Estimates for ideal, clean interfaces

HfH₂(101) [I4/mmm]/LaOS(110) [Cmce] interface; ML-r2SCAN+rVV10 (remark: this method failed a lab check: work of separation); work of separation: 1.1 J/m²
LaPd₃(111) [Pm-3m]/BiNbO₄(010) [Pnna] interface; ML-r2SCAN+rVV10 (remark: this method failed a lab check: work of separation); work of separation: 1.8 J/m²
Ag(100) [Fm-3m]/Mo₃Ga(111) [Pm-3n] interface; ML-r2SCAN+rVV10; work of separation: 2.7 J/m²
P63mc AlN(10-10) on Pnma BaH2(001); ML-r2SCAN+rVV10; work of separation: 1.3 J/m²
P-6m2 NbN(10-10) on Cmcm CrB(010); ML-r2SCAN+rVV10; work of separation: 4.9 J/m²
Im-3m Mo(111) on P63/mmc Nb2GaC(0001); ML-r2SCAN+rVV10; work of separation: 4.4 J/m²
ScAl₃(100) [Pm-3m]/Na(100) [Im-3m] interface; ML-r2SCAN+rVV10; work of separation: 1 J/m²
FeAl₆(111) [Cmcm]/YAg(100) [Pm-3m] interface; ML-r2SCAN+rVV10; work of separation: 2.6 J/m²
P6/mmm VB2(10-12) on Fd-3m NdMg2(110); ML-r2SCAN+rVV10; work of separation: 3.3 J/m²
Sn(110) [I4₁/amd]/SiSe₂(110) [Ibam] interface; ML-r2SCAN+rVV10 (remark: this method failed a lab check: work of separation); work of separation: 0.2 J/m²
Ru(0001) [P6₃/mmc]/Co(0001) [P6₃/mmc] interface; ML-r2SCAN+rVV10; work of separation: 4.7 J/m²
Co(0001)/IrO₂(101) interface; ML-r2SCAN+rVV10 (remark: this method has passed no lab check, and failed one on pairs that react); work of separation: 3.3 J/m²
Fe(110) [Im-3m]/TaNi₂(110) [I4/mmm] interface; ML-r2SCAN+rVV10; work of separation: 4.8 J/m²
TiN(100) [Fm-3m]/VNi₃(112) [I4/mmm] interface; ML-r2SCAN+rVV10; work of separation: 2.6 J/m²
Co₂FeAl(110) [Fm-3m]/ScAlN₂(010) [Pmc2₁] [wurtzite (10-10)] interface; ML-r2SCAN+rVV10 (remark: this method failed a lab check: work of separation); work of separation: 1.8 J/m²
P63/mmc Zr(0001) on Fm-3m DyH2(111); ML-r2SCAN+rVV10; work of separation: 2.2 J/m²
FePt(100) [P4/mmm]/NaI(100) [Fm-3m] interface; ML-r2SCAN+rVV10 (remark: this method failed a lab check: work of separation); work of separation: 0.7 J/m²
Dy(0001) [P6₃/mmc]/CaZn₂As₂(0001) [P-3m1] interface; ML-r2SCAN+rVV10 (remark: this method failed a lab check: work of separation); work of separation: 2.1 J/m²
Fddd TiGe2(010) on R-3m TlSbTe2(0001); ML-r2SCAN+rVV10 (remark: this method failed a lab check: work of separation); work of separation: 0.5 J/m²
NiSi₂(111) [Fm-3m]/LaSb(100) [Fm-3m] interface; ML-r2SCAN+rVV10; work of separation: 1.3 J/m²
NaCl(100) [Fm-3m]/BeTe(100) [F-43m] interface; ML-r2SCAN+rVV10; work of separation: 0.5 J/m²
TmAu(111) [Pm-3m]/Cs₂TeBr₆(111) [Fm-3m] interface; ML-r2SCAN+rVV10 (remark: this method failed a lab check: work of separation); work of separation: 1.6 J/m²
I41/a CaWO4(101) on R-3m Ba3Nb2O8(01-12); ML-r2SCAN+rVV10; work of separation: 1.1 J/m²
FePd(101) [P4/mmm]/Ba₂ZrO₄(110) [I4/mmm] interface; ML-r2SCAN+rVV10 (remark: this method failed a lab check: work of separation); work of separation: 1.2 J/m²